At the ML-r2SCAN+rVV10 level, Ba9Ga5Se2Br5O12 (space group P21/c) shows a rigidity modulus of 24.3 GPa. At the ML-DFT-HSE06 level, Lu$_2$AlRu$_6$N$_9$ (space group R$\bar{3}$, No. 148) shows a rigidity modulus of 123 GPa. According to ML-DFT-r2SCAN, Ce3MnGaS7 (space group Pc) has a rigidity modulus of 30.0 GPa. According to ML-DFT-r2SCAN, Sc$_2$Ni$_3$Pt$_3$ (space group P6$_3$/mmc, No. 194) has a rigidity modulus of 79 GPa. At the ML-DFT-r2SCAN level, Mn$_4$NiZn$_3$ (space group Pmm2, No. 25) shows a rigidity modulus of 49 GPa. At the ML-r2SCAN+rVV10 level, MnV$_4$SnTe$_8$Se$_2$ (space group P2/m, No. 10) shows a rigidity modulus of 23.2 GPa. According to ML-r2SCAN+rVV10, ordered BaMg$_{4.5}$Zn$_{0.5}$Sb$_2$P$_2$ (space group P2$_1$/m, No. 11) has a rigidity modulus of 29.1 GPa. According to ML-r2SCAN+rVV10, TiGeSe$_6$ (space group C2/m, No. 12) has a rigidity modulus of 18.0 GPa. According to ML-r2SCAN+rVV10, LiCa$_2$IBr$_2$ClF (space group P1, No. 1) has a rigidity modulus of 8.4 GPa. According to ML-DFT-r2SCAN, Mg$_2$AlTaO$_6$ (space group R3, No. 146) has a rigidity modulus of 107 GPa. At the ML-DFT-r2SCAN level, Mg$_2$AlAg$_3$Ge$_6$Pt$_6$ (space group P4/mmm, No. 123) shows a rigidity modulus of 28.3 GPa. At the ML-DFT-r2SCAN level, BaMgO$_2$ (space group P4/mmm, No. 123) shows a rigidity modulus of 53 GPa. At the ML-DFT-r2SCAN level, V$_3$TaPt$_2$ (space group P4/mmm, No. 123) shows a rigidity modulus of 94 GPa. According to ML-DFT-r2SCAN, MnAuBi$_4$ (space group P2$_1$/c, No. 14) has a rigidity modulus of 18.3 GPa. At the ML-DFT-r2SCAN level, K$_4$P$_2$Se$_6$·4H$_2$O (space group Cmce, No. 64) shows a rigidity modulus of 8.2 GPa. At the ML-DFT-r2SCAN level, Pd$_5$Au$_2$Te (space group I4/mmm, No. 139) shows a rigidity modulus of 31.1 GPa. According to ML-DFT-r2SCAN, ZrTiRh (space group Pnma, No. 62) has a rigidity modulus of 44.9 GPa. According to ML-r2SCAN+U, MgTi$_{11}$O$_{20}$ (space group Pm, No. 6) has a rigidity modulus of 70 GPa. According to ML-DFT-r2SCAN, BaCdScF7 (space group Cmcm) has a rigidity modulus of 28.6 GPa. According to ML-DFT-r2SCAN, TaTi$_{16}$Ru$_3$O$_{40}$ (space group P4/mbm, No. 127) has a rigidity modulus of 109 GPa. At the ML-DFT-r2SCAN level, Ca$_4$Cu$_3$NiSnGe$_3$ (space group P6$_3$mc, No. 186) shows a rigidity modulus of 38.2 GPa. According to ML-r2SCAN+U, Ca$_7$Mn$_7$FeBi$_{14}$O$_{45}$ (space group R3, No. 146) has a rigidity modulus of 43.2 GPa. At the ML-DFT-r2SCAN level, ordered RbTa$_{0.5}$Nb$_{0.5}$Ga$_3$ (space group P4mm, No. 99) shows a rigidity modulus of 21.1 GPa. At the ML-DFT-r2SCAN level, Zn$_8$Ga$_7$NiOs$_{32}$ (space group P4/mmm, No. 123) shows a rigidity modulus of 127 GPa.